Surrogate-model predictions

ML-estimated r2SCAN+rVV10 gives F-43m BeSe(110) on Fm-3m Rb2PbCl6(110) a separation work of 0.39 J/m².
ML-estimated r2SCAN+rVV10 predicts that orthorhombic NiGe(101) on a FeB-type ZrGe(001) substrate has a separation work of 2.65 J/m².
ML-estimated r2SCAN+rVV10 gives tetragonal CoGa$_{3}$(111) on a trigonal Se(10$\bar{1}$0) substrate (remark: this method failed a lab check: work of separation) a separation work of 1.18 J/m².
ML-estimated r2SCAN+rVV10 gives hexagonal Tc(0001) on a C15 HfMo$_{2}$(100) substrate a separation work of 4.86 J/m².
ML-estimated r2SCAN+rVV10 predicts that Pm-3m PrCd(100) on P63mc ZnO(11-20) (remark: this method failed a lab check: work of separation) has a separation work of 2.72 J/m².
ML-estimated r2SCAN+rVV10 predicts that Pb(001) in contact with C49-structured TiSi$_{2}$(001) (remark: this method has passed no lab check, and failed one on pairs that react) has an ideal work of separation (W$_{sep}$) of 1.22 J/m².
ML-estimated r2SCAN+rVV10 predicts that cubic YIr$_{2}$(111) on a fcc Cu(100) substrate has a separation work of 3.11 J/m².
ML-estimated r2SCAN+rVV10 predicts that MoSi2-type TaNi$_{2}$(110) on a scheelite-type SrZnF$_{4}$(112) substrate (remark: this method failed a lab check: work of separation) has a separation work of 1.51 J/m².
ML-estimated r2SCAN+rVV10 predicts that cubic MgAg(110) on a rutile IrO$_{2}$(101) substrate has a separation work of 2.71 J/m².
ML-estimated r2SCAN+rVV10 gives P6/mmm VB2(10-12) on P21/c Co2Al9(001) a separation work of 4.5 J/m².
ML-estimated r2SCAN+rVV10 predicts that R-3m TlBiTe2(01-12) on Fddd RuAl2(001) has a separation work of 1.37 J/m².
ML-estimated r2SCAN+rVV10 predicts that HfO$_{2}$(010) (Pbca) on a vacancy-ordered double perovskite Cs$_{2}$ZrCl$_{6}$(100) substrate has a separation work of 0.31 J/m².